Rough figures, taken from calculations and perturbed at random.

The approximate r2SCAN+rVV10 with HSE06 band edges hole barrier for C2/m TaAs2(100) deposited on R-3m SrUO4(01-12) (remark: this method failed a lab check: a barrier's change between two metals on one substrate) is about 2.79 eV.
System: P for Si in plane 3 (site 2, with 2 Ge and 2 Si as neighbours) at a contact of amorphous Ti0.62(Si,Ge)0.38 on Si0.5Ge0.5, sample 1; functional: approximate r2SCAN (VASP, unrelaxed); shift of the electron barrier: -0.49 eV.
Modelling N_i diffusion in 4H-SiC (neutral, unpaired electrons: 1) with approximate r2SCAN meta-GGA, one finds that the upper bound on the migration barrier (in all three dimensions) is 3.0 eV.
The approximate r2SCAN (VASP, unrelaxed, k points: 2) number for the segregation energy from the bulk of As for Ge in the film (site 6, with 5 Ti and 2 Si as neighbours) at a contact of amorphous Ti0.50(Si,Ge)0.50 on Si0.5Ge0.5, sample 6 is -0.87 eV.
